# Predictions of a model fitted to DFT

amorphous zinc gallium aluminum oxide (Ga/(Zn+Ga+Al) = 0.34, Al/(Zn+Ga+Al) = 0.04)
functional: ML-DFT (r2SCAN)
remark: a learned potential made the glass
static dielectric constant: 11.9

amorphous Al-S-Ge (43 at.% S and 13 at.% Ge, balance Al)
functional: ML-DFT (r2SCAN)
remark: a learned potential made the glass
static dielectric constant: 10.8

amorphous yttrium aluminum silicon hafnium oxide (Al/(Y+Al+Si+Hf) = 0.29, Si/(Y+Al+Si+Hf) = 0.18, Hf/(Y+Al+Si+Hf) = 0.17)
functional: ML-DFT (r2SCAN)
remark: a learned potential made the glass
static dielectric constant: 12.9

amorphous magnesium titanium silicon yttrium oxide (Ti/(Mg+Ti+Si+Y) = 0.2, Si/(Mg+Ti+Si+Y) = 0.07, Y/(Mg+Ti+Si+Y) = 0.04)
functional: ML-DFT (r2SCAN)
remark: a learned potential made the glass
static dielectric constant: 13.1

amorphous SiAlON (26.8 at.% Si, 12.6 at.% Al, 37 at.% O and 23.6 at.% N)
functional: ML-DFT (r2SCAN)
remark: a learned potential made the glass
static dielectric constant: 7.04

amorphous zinc boron strontium tin oxide (B/(Zn+B+Sr+Sn) = 0.31, Sr/(Zn+B+Sr+Sn) = 0.24, Sn/(Zn+B+Sr+Sn) = 0.11)
functional: ML-DFT (r2SCAN)
remark: a learned potential made the glass
static dielectric constant: 10.6

amorphous indium zinc zirconium oxide (Zn/(In+Zn+Zr) = 0.37, Zr/(In+Zn+Zr) = 0.06)
functional: ML-DFT (r2SCAN)
remark: a learned potential made the glass
static dielectric constant: 15.8

amorphous MgSiON (30.1 at.% Mg, 15.5 at.% Si, 40.8 at.% O and 13.6 at.% N)
functional: ML-DFT (r2SCAN)
remark: a learned potential made the glass
static dielectric constant: 9.3

amorphous aluminum magnesium silicon oxide (Mg/(Al+Mg+Si) = 0.14, Si/(Al+Mg+Si) = 0.13)
functional: ML-DFT (r2SCAN)
remark: a learned potential made the glass
static dielectric constant: 8.0

amorphous SiYON (22.3 at.% Si, 17.5 at.% Y, 39.2 at.% O and 21.1 at.% N)
functional: ML-DFT (r2SCAN)
remark: a learned potential made the glass
static dielectric constant: 12.5

amorphous indium sodium gallium titanium oxide (Na/(In+Na+Ga+Ti) = 0.2, Ga/(In+Na+Ga+Ti) = 0.12, Ti/(In+Na+Ga+Ti) = 0.06)
functional: ML-DFT (r2SCAN)
remark: a learned potential made the glass
static dielectric constant: 14.6

amorphous Si-Te-Se-In (25 at.% Te, 13 at.% Se and 8 at.% In, balance Si)
functional: ML-DFT (r2SCAN)
remark: a learned potential made the glass
static dielectric constant: 14.2